Machine-learning estimates, not calculations

When an extra Cr atom between lattice sites as a nearest neighbour of Ti substituting for Zr in monoclinic ZrO2 is calculated with ML-HSE06 (remark: shallow levels aren't counted), the transition level for 0/-1 relative to the VBM is 4.25 eV. When the Y_Ga-F_i complex in zinc-blende GaAs is calculated with ML-estimated HSE06 (remark: shallow levels aren't counted), the thermodynamic charge transition level (+1/-1) from the valence band is 0.18 eV. When the Mo_Hf-Ni_i pair in polar orthorhombic HfO2 is calculated with surrogate HSE06 (remark: shallow levels aren't counted), the ε(-4/-5) above the valence band maximum is 5.8 eV. We ran ML-estimated HSE06 on substitutional Fe on the Si site immediately neighbouring the Fe interstitial in α-quartz SiO2 (P3221) (remark: shallow levels aren't counted) and found that its transition level for -1/-2 relative to the VBM is 7.7 eV. We ran ML-estimated HSE06 on the first-neighbour pair formed by the S-on-N substitution and one Te atom in place of a host O atom in Si2N2O (Cmc21) (remark: shallow levels aren't counted) and found that its transition level for +2/+1 relative to the VBM is 0.73 eV. We ran surrogate HSE06 on the nearest-neighbour configuration of one S atom in place of a host Ge atom and Be at an interstitial site in SiGe, ordered as zinc blende (the real alloy is random) (remark: shallow levels aren't counted) and found that its ε(+1/0) − E_V is 0.6 eV. When the Mg_Zn-V_S pair in zinc-blende ZnS is calculated with ML-HSE06 (remark: shallow levels aren't counted), the transition level for +2/0 relative to the VBM is 1.51 eV. When the Zr-on-Ge substitution next to the S-on-O substitution in rutile GeO2 is calculated with ML-HSE06 (remark: shallow levels aren't counted), the ε(+4/+2) above the valence band maximum is 0.64 eV. We ran ML-estimated HSE06 on a nearest-neighbor pair of Y replacing an Al atom and substitutional Te on the O sublattice in theta-Al2O3 (remark: shallow levels aren't counted) and found that its ε(+3/+2) above the valence band maximum is 0.59 eV. We ran ML-HSE06 on substitutional hafnium on the aluminum sublattice next to a Li_i interstitial in wurtzite AlN (P63mc) (remark: shallow levels aren't counted) and found that its transition level above valence band (0/-1) is 5.23 eV. We ran ML-estimated HSE06 on W substituting for Y adjacent to a single N atom replacing O in bixbyite Y2O3 (remark: shallow levels aren't counted) and found that its +2/+1 charge-state transition energy above the VBM is 2.63 eV. When a complex of Mg in place of one Si atom and Si at a C site in 4H-SiC is calculated with ML-HSE06 (remark: shallow levels aren't counted), the transition level above valence band (0/-1) is 1.39 eV. We ran ML-predicted HSE06 on an extra H atom between lattice sites adjacent to interstitial Li in wurtzite ZnO (P63mc) (remark: shallow levels aren't counted) and found that its (+2/0) level measured from the valence band maximum is 2.52 eV. We ran ML-estimated HSE06 on a vacancy of W next to interstitial F in 2H-WS2 (P63/mmc) (remark: shallow levels aren't counted) and found that its thermodynamic charge transition level (0/-1) from the valence band is 0.06 eV. When an Y atom occupying a Zr site next to an extra, interstitial N atom in Hf0.5Zr0.5O2 in hafnia's polar orthorhombic form, with Hf and Zr in alternate (001) planes is calculated with ML-predicted HSE06 (remark: shallow levels aren't counted), the transition level for +1/0 relative to the VBM is 2.12 eV. We ran ML-HSE06 on Sr substituting for W paired with an O_i interstitial in 2H-WSe2 (P63/mmc) (remark: shallow levels aren't counted) and found that its (+1/0) level measured from the valence band maximum is 0.07 eV. When In on Sn's site next to Li on Sn's site in rutile SnO2 is calculated with ML-HSE06 (remark: shallow levels aren't counted), the transition level for 0/-1 relative to the VBM is 1.06 eV. When the nearest-neighbour pair of one Al atom in place of a host Si atom and the Ge_Hf substitutional defect in hafnon (HfSiO4) is calculated with estimated HSE06 (remark: shallow levels aren't counted), the ε(0/-1) − E_V is 0.87 eV. When a vacancy of N next to interstitial Na in wurtzite GaN is calculated with surrogate HSE06 (remark: shallow levels aren't counted), the transition level for +1/0 relative to the VBM is 2.51 eV. We ran estimated HSE06 on Ca on the La sublattice as a nearest neighbour of a single Al atom replacing La in hexagonal La2O3 (P-3m1) (remark: shallow levels aren't counted) and found that its +1/0 level, VBM-referenced is 0.81 eV. We ran estimated HSE06 on the C_S-Si_S pair in molybdenite (MoS2) (P63/mmc) (remark: shallow levels aren't counted) and found that its -1/-2 thermodynamic level (from VBM) is 1.3 eV. When a single Sb atom replacing C paired with a single Si atom replacing C at nearest-neighbour distance in diamond is calculated with surrogate HSE06 (remark: shallow levels aren't counted), the +1/-1 level, VBM-referenced is 5.03 eV. When the first-neighbour pair formed by the La_Ga substitutional defect and interstitial Ga in beta-Ga2O3 (C2/m) is calculated with ML-estimated HSE06 (remark: shallow levels aren't counted), the position of the +3/+1 level above the VBM is 3.62 eV. When an interstitial Cu atom with Li occupying one Mg site as its nearest neighbour in rock-salt MgO is calculated with surrogate HSE06 (remark: shallow levels aren't counted), the ε(+2/+1) − E_V is 0.59 eV.